Note: every value here is a machine-learned estimate of the named method's result; none was calculated or measured. Some random noise has been added.

For the Hf-Ag pair (Hf_Zn–Ag_Zn) in ZnTe (F-43m), the ML-DFT-HSE06 binding energy (positive if they attract) (between neutral defects) is 2.2 eV.
Method: ML-DFT-HSE06; property: E_bind (energy cost of separating the pair) for neutral pair from neutral constituents; structure: the F interstitial complexed with Nb replacing Hf in hafnon (hafnium(IV) silicate); value: about 5.8 eV.
The ML-DFT-HSE06 pair binding energy (neutral defects, positive means attraction) for a Pt–C defect pair (Pt(i)–C(Si)) in sinoite (N2OSi2) is 1.5 eV.
With ML-DFT-HSE06, the binding energy of the complex (neutral defects, energy released on pairing) for a copper interstitial adjacent to bismuth at the oxygen position in tetragonal GeO2 is about 1.23 eV.
The entry for the iron–chromium complex (Fe_Al–Crᵢ) in 2H-aluminium nitride records the ML-DFT-HSE06 association energy for neutral pair from neutral constituents (positive if bound) as about 2.3 eV.
If ML-DFT-HSE06 is used for the F-Pd pair (F$_\text{O}$–Pd$_\text{i}$) in ferroelectric orthorhombic hafnium oxide, the resulting binding energy (positive if they attract) (between neutral defects) is about 0.8 eV.
Note on a pair made of a Sc-on-Ge substitution and an interstitial Ru atom in tetragonal GeO₂: binding energy (positive if they attract) (between neutral defects) with ML-DFT-HSE06 is about 3.50 eV.
With ML-DFT-HSE06, the pairing energy for neutral pair from neutral constituents (positive = bound) for a nitrogen-for-oxygen substitution adjacent to interstitial chlorine in hexagonal lanthana is about 0.3 eV.
ML-DFT-HSE06 predicts the binding energy (neutral defects, isolated defects minus complex) for an interstitial N atom neighboring a Sn-for-Ga substitution in zincblende GaAs to be 0.92 eV.
The ML-DFT-HSE06 functional places the pair binding energy (neutral pair from neutral constituents, > 0 is attractive) for the (Naᵢ + Taᵢ) complex in 4H-carborundum (P6₃mc, no. 186) at 1.8 eV.
For a vacancy of O next to Na on Ge's site in rutile GeO2 (P42/mnm), the binding energy of the complex (neutral pair from neutral constituents, energy cost of separating the pair) expected from ML-DFT-HSE06 is about 5.56 eV.
If you need the defect-pair binding energy (all species neutral, positive for attraction) for a defect pair in 1L MoTe2 with the C_Mo substitutional defect next to chromium occupying one Te site, ML-DFT-HSE06 gives about 2.9 eV.
The ML-DFT-HSE06 result for the binding energy (positive if they attract) (between neutral defects) of a vacancy of Ga next to Mo on Ga's site in β-Ga2O3 (C2/m) is 2.73 eV.
